Estimated by a model fitted to DFT

1. GeO2 (germanium dioxide) (#136), interstitial indium diffusion, rutile, q=+1: ML-estimated r²SCAN migration barrier 0.58 eV
2. Y2O3 (yttrium oxide) (#206), V(O)-mediated Te(O) diffusion, bixbyite, q=-2: ML-estimated HSE migration barrier 3.34 eV
3. Si2N2O (disilicon dinitride oxide) (#36), interstitial palladium diffusion, orthorhombic, q=+2: ML-estimated r²SCAN migration barrier 0.56 eV
4. SiC (F-43m), vanadium migration by the interstitial mechanism, 3C, charge +3: ML-estimated r²SCAN migration barrier 3.01 eV
5. HfO2 (hafnium oxide) (#29), interstitial arsenic diffusion, polar orthorhombic, q=+1: ML-estimated r²SCAN migration barrier 1.41 eV
6. ZnO (zinc oxide) (#186), V(Zn)-mediated Cu(Zn) diffusion, wurtzite, q=-3: ML-predicted r²SCAN migration barrier 1.11 eV
7. WSe2 (tungsten diselenide) (#194), interstitial copper diffusion, bulk 2H, q=+1: ML-r²SCAN migration barrier 0.51 eV
8. LaAlO3 (lanthanum aluminate) (#167), interstitial iron diffusion, rhombohedral, q=+2: ML-estimated HSE migration barrier 1.89 eV
9. Ge (Fd-3m), Sb migration by the interstitial mechanism, diamond-cubic, charge 0: surrogate r²SCAN migration barrier 0.65 eV
10. Al2O3 (alumina) (#167), V(O)-mediated Te(O) diffusion, corundum, q=+2: ML-estimated r²SCAN migration barrier 3.41 eV
11. ZrO2 (zirconia) (#14), V(Zr)-mediated Mo(Zr) diffusion, monoclinic, q=-2: ML-estimated r²SCAN migration barrier 3.1 eV
12. C (carbon) (#227), interstitial silver diffusion, diamond-cubic, q=-1: surrogate r²SCAN migration barrier 5.06 eV
13. BeO (beryllium oxide) (#186), interstitial germanium diffusion, wurtzite, q=+2: surrogate r²SCAN migration barrier 1.38 eV
14. Sc2O3 (scandium oxide) (#206), interstitial boron diffusion, bixbyite, q=-1: estimated r²SCAN migration barrier 2.02 eV
15. Y3Al5O12 (YAG) (#230), interstitial sulfur diffusion, garnet, q=0: ML-HSE migration barrier 0.91 eV
16. SnO2 (tin dioxide) (#136), interstitial iron diffusion, rutile, q=+3: ML-estimated HSE migration barrier 0.59 eV